Estimates, from a fitted model

# ML-estimated θ_D [K]
CeAs₂Pt₂ (P4/mmm, tetragonal): 227
FeI3: 120
Sr₂CuTe₀.₈₁W₀.₁₉O₆: 395
Sm₂HfInNi₂W₂: 234
Li₆Zn₄CuSb₂O₁₃: 514
Ru₇Si₃: 426
SiPd₂Hf: 235
Mo3Ag2Si3 (I4/mcm): 405
DyNi₃B (Pm3̄m, cubic): 366
BaCu2GeS2Se2: 263
MgNiSb: 349
CuAsSe₃: 195
CaAgAu (P6₃mc, hexagonal): 185
BaAg₂O₂: 202
In₂GeTe (I4̄2d, tetragonal): 197
CoGaNi₂: 374
Ta6MnNbGe15: 397
DyGa₂Cr (Pnma, orthorhombic): 335
ScPS₄: 277
Ti₂Fe₁.₂₅Si₂.₇₅C₃: 675
NbO₁₃Y₃Zr₃: 530
FeCoPt₂: 307
BiNiO(NbO₄): 375
Rh₂CuSe₃.₄₉Te₀.₅₁: 194